ZnMgTeSe (R3m), N substitutional on Se (N_Se) | ML-DD-RSH-CAM (remark: further charges may be stable) | acceptor ionization energy (−1/0): 0.16 eV
Sb₄P₆Se₁₈ (P2₁/c), O substitutional on Se (O_Se) | ML-DFT-HSE06 (remark: further charges may be stable) | acceptor ionization energy (−1/0): 2.05 eV
GdTlK₂I₆ (C2), missing I atom (v_I) | ML-r2SCAN+rVV10 with HSE06 band edges (remark: further charges may be stable) | acceptor ionization energy (−1/0): 2.97 eV
lithium ditungstate (P1̄), Nb substitutional on W (Nb_W) | ML-r2SCAN with HSE06 band edges (remark: further charges may be stable) | acceptor ionization energy (−1/0): 1.57 eV
Si (Fd-3m), B on Si's site | ML-DFT-HSE06 (remark: further charges may be stable) | acceptor ionization energy (−1/0): 0.05 eV
BiGaSr (F4̄3m), C substitutional on Bi (C_Bi) | ML-DFT-HSE06 (remark: further charges may be stable) | acceptor ionization energy (−1/0): 0.03 eV
Zn₃Mg₂SeS₄ (I4̄m2), N substitutional on S (N_S) | ML-r2SCAN with HSE06 band edges (remark: further charges may be stable) | acceptor ionization energy (−1/0): 0.75 eV
Cd₃HgTe₄ (I4̄2m), Li substitutional on Hg (Li_Hg) | ML-DFT-HSE06 (remark: further charges may be stable) | acceptor ionization energy (−1/0): 0.03 eV
AlGaO₃ (R32), Mg substitutional on Ga (Mg_Ga) | ML-DD-RSH-CAM (remark: further charges may be stable) | acceptor ionization energy (−1/0): 2.05 eV
SnZnCuAgTe₄ (I4̄), Ga substitutional on Sn (Ga_Sn) | ML-DFT-HSE06 (remark: further charges may be stable) | acceptor ionization energy (−1/0): 0.03 eV
alumina (R3̄c), Co substitutional on Al (Co_Al) | ML-DFT-HSE06 (remark: further charges may be stable) | acceptor ionization energy (−1/0): 3.20 eV
HfO2 (Pca21), Ce on Hf's site | ML-DFT-HSE06 (remark: further charges may be stable) | acceptor ionization energy (−1/0): 3.43 eV